1. monoclinic Ca₂EuSbO₆ (space group P2₁/c): ML-HSE06 high-frequency relative permittivity 3.63